Machine-learning estimates, not calculations

Within surrogate r2SCAN+rVV10, LiCl(100) covered by TaNi2(112) (remark: this method failed a lab check: work of separation) is found to have a work of separation (WoS) of 0.63 J m⁻².

Within surrogate r2SCAN+rVV10, InGaN2(110) [wurtzite (10-10)] covered by KH(110) is found to have a work of separation (WoS) of 1.44 J m⁻².